Crystal, Space group, Theory, Elastic tensor component C12 [GPa]
tetragonal Bi1 In1 Pt2 Ta2, "I-4, no. 82", ML-r2SCAN, 128
tetragonal Ir4 Mn1 Zr5, "P4/mmm, no. 123", ML-r2SCAN, 140
cubic Cu1 Ir1 Sc3 Tl5, "F-43m, no. 216", ML-r2SCAN, 62
tetragonal B2 Co1 Mn1 Zr1, "I-4m2, no. 119", ML-r2SCAN, 169
orthorhombic Hg1 Rb2 Se2, "Pbam, no. 55", ML-r²SCAN+rVV10, 12
tetragonal Ir1 Mg2 Mn1 S6, "P4_2/mcm, no. 132", ML-r²SCAN+U, 50
monoclinic Ca1 Cr1 O6 Ti1 Y1, "Pc, no. 7", ML-r²SCAN+U and HSE06, 139
LaCu2Ag, Cmcm, ML-r2SCAN, 58
rhombohedral Ag1 Bi3 Mg22 Sb1, "R-3m, no. 166", ML-r2SCAN, 28
monoclinic Au1 Ca8 In2, "C2/m, no. 12", ML-r2SCAN, 18
triclinic F12 Hg1 Sb2, "P1, no. 1", ML-r²SCAN+rVV10, 16
tetragonal Cd1 Cl2, "P4_2/nmc, no. 137", ML-r²SCAN+rVV10, 22
tetragonal Mn2 Si2 Th1, "I4/mmm, no. 139", ML-r2SCAN, 53
Pr4CoCd, F-43m, ML-r2SCAN, 35
orthorhombic As2 K3 Lu1, "Ibam, no. 72", ML-r²SCAN+rVV10, 15
rhombohedral B3 Ba1 Ga1 O8, "R-3m, no. 166", ML-r²SCAN+U, 94